Rough figures, taken from calculations and perturbed at random.

The approximate r²SCAN+rVV10 with HSE06 band edges number for the barrier height for holes going from BiTeI to LaOBr of LaOBr on BiTeI (remark: this method failed a lab check: barrier for holes) is 1.6 eV.
The table lists the approximate r²SCAN with HSE06 band edges n-type barrier height for Hf₅Ge₃ on an InGaP₂(001) substrate (remark: this method failed its lab check) as 0.27 eV.
Approximate DFT-r2SCAN | substitutional La on the Hf site next to substitutional P on the Si site in tetragonal HfSiO₄ (I4₁/amd) (remark: La_Hf–P_Si(-4) has rearranged away from the named sites; some electrons of La_Hf–P_Si(-4) may be the host's own; La_Hf–P_Si(-4) may not be converged; some electrons of P_Si(-3) may be the host's own) | E_bind (energy cost of separating the pair) for La_{Hf}⁻¹ + P_{Si}⁻³ -> (La_{Hf}-P_{Si})⁻⁴ | -0.31 eV
For reference, the approximate DFT-r2SCAN lowest energy found at a separation of 4.54 Å relative to the nearest-neighbor pair (charge state -1) for substitutional As on the N site next to substitutional Cd on the Ga site in wurtzite GaN (remark: As_N–Cd_Ga can rearrange into a lower defect) is -0.14 eV.
Question: For Hg in Cu at 650 K, what is the free energy of solute segregation to grain boundaries in approximate DFT-r2SCAN? Answer: -0.6 eV.
In approximate DFT-HSE06, the E_bind (energy cost of separating the pair) for neutral pair from neutral constituents associated with Be at a substitutional site next to interstitial C in diamond (C) (remark: Be_C–C_i(0) has rearranged away from the named sites) is 6.56 eV.
Approximate HSE06 + SOC ΔE_seg (bulk reference) for substitutional Ga on Si site 2 (1 Ti and 4 Si neighbors) in layer 2 of the a-Ti₀.₅₀Si₀.₅₀/Si interface (sample 7): -1.15 eV.
The table lists the approximate DFT-r2SCAN E_mig for 3D diffusion for Ag diffusing interstitially in tetragonal SrTiO₃ (+2 charge state, unpaired electrons: 1) as about 1.78 eV.
Our approximate DFT-r2SCAN estimate of the binding energy of the solute-vacancy pair (positive when bound) for Ta migration by the vacancy mechanism in Al (Fm-3m, fcc, on Al's site, paired with a vacancy of Al) is about 0.18 eV.
System: B on Mg's site next to B on Mg's site in MgO (Fm-3m); functional: approximate DFT-HSE06; metastable charge-state transition level (+1/+2) under the CBM: 1.63 eV.
System: substitutional N on the C site next to substitutional P on the C site in 4H-SiC (P6₃mc); functional: approximate DFT-r2SCAN; lowest energy found at a separation of 4.35 Å relative to the nearest-neighbor pair (charge state +2): about 0.01 eV.
If you need the electron injection barrier shift for the Ga-for-Si substitution in layer 3 of a-Ti₀.₅₀(Si,Ge)0.50/Si₀.₅Ge₀.₅ interface sample 2 (site 1, NN: 2 Ge + 2 Si), approximate r²SCAN (Ansatz, unrelaxed) gives 0.3 eV.
We consider He diffusing interstitially in bcc W, for which the approximate DFT-r2SCAN E_mig for 3D diffusion is about 0.3 eV.
Property: n-type barrier height; system: Pt on an InGaAs₂(001) substrate (remark: this method failed a lab check: a barrier's change between two contacts on one III–V crystal; this method failed a lab check: a barrier's change between two nitrides or other such compounds on Si or Ge); approximate r²SCAN with HSE06 band edges value: about -0.17 eV.
Here the free energy of solute segregation to grain boundaries for palladium containing dissolved oxygen at 750 kelvin is given by approximate DFT-r2SCAN as -0.5 eV.
